Provenance: each value below was estimated by a machine-learned model emulating the named method, and none was calculated or measured. Some random noise has been added.

What does ML-predicted HSE06 hybrid DFT give for the binding energy of the complex for neutral defects (energy cost of separating the pair) of Ru on the Si site neighboring Se on the Si site in zinc-blende Si0.5Ge0.5 (ordered alloy)? 1.51 eV.
ML-predicted HSE06 hybrid DFT predicts the pairing energy (neutral defects, positive = bound) for a rhenium atom occupying an aluminum lattice site adjacent to a cobalt atom occupying an aluminum lattice site (Re_Al–Co_Al) in θ-alumina (No. 12) to be about 0.7 eV.
[ML-predicted HSE06 hybrid DFT] The pair binding energy (neutral defects, isolated defects minus complex) for a P–Si defect pair (P_O–Si_Ga) in beta-gallium sesquioxide is 1.14 eV.
Going by ML-predicted r2SCAN meta-GGA, the dopant segregation energy for S at a site normally held by Si sitting between the PdSn3 film and the Si(100) surface (remark: an idealized interface) should be -2.7 eV.
Estimated complex binding energy (neutral defects, energy cost of separating the pair) for Sr incorporated on the Si sublattice next to W incorporated on the Si sublattice (Sr(Si)–W(Si)) in zinc blende Si0.5Ge0.5 (atomically ordered alloy) (ML-predicted HSE06 hybrid DFT): 0.7 eV.
The relaxed separation work obtained with ML-predicted r2SCAN meta-GGA for Sn(100) on Al2O3(0001) (corundum structure) with 0.58 ML of C where the two meet (remark: not checked against measurements) is 0.1 J m⁻².
Evaluating the pairing energy (positive means attraction) for neutral defects for a pair made of a substitutional carbon dopant and a substitutional tantalum dopant in diamond-cubic germanium (No. 227) with ML-predicted HSE06 hybrid DFT gives 1.42 eV.
The pair stabilization energy (energy saved by combining two neutral defects into a neutral complex) for the As_Mo substitutional defect next to the Bi-on-Te substitution in MoTe2 monolayer, according to ML-predicted HSE06 hybrid DFT, is about 1.21 eV.
With ML-predicted r2SCAN meta-GGA, the separation energy per unit area (after relaxation, impurity kept on the side that minimizes the energy) for Ca(111) on ScB2(10-11) (aluminium diboride type) with 5.6 N atoms per square nanometre between them (remark: not checked against measurements) is 2.4 J m⁻².
